Rough figures, taken from calculations and perturbed at random.

Checked the approximate HSE06 binding energy (isolated defects minus complex) for neutral pair from neutral constituents for S_P–N_P in GaP and got 0.5 eV.
The binding energy (isolated defects minus complex) for Ga_In^{×} + N_O^{••} -> (Ga_In-N_O)^{••} that approximate PBE0 assigns to N_O–Ga_In in bixbyite In2O3 (Ia-3, cubic) is about 0.75 eV.
Modelling Tl incorporated on Ge or Si sites at the boundary between the Si0.5Ge0.5 layer and the underlying Si(001) (1.69×10¹⁴ per cm²) (remark: the alloy is an ordered stand-in) with approximate HSE06, one finds that the energy of segregation from the silicon interior to the interface is about -0.3 eV.
Entry for Ni_i diffusion in orthorhombic YF3 (Pnma, orthorhombic, q = +2, unpaired electrons: 2): approximate r2SCAN migration barrier ΔEm in all three dimensions (upper limit) = 2.5 eV.
The entry for Mg migration by the interstitial mechanism in BeO (P63mc, wurtzite, charge +2) (remark: In r2SCAN a form with the displaced host atom further from the guest, or the host further rearranged, lies up to 0.2 eV below the lowest compact form) records the approximate HSE06 2D migration barrier in the (0 0 1) plane as 1.0 eV.
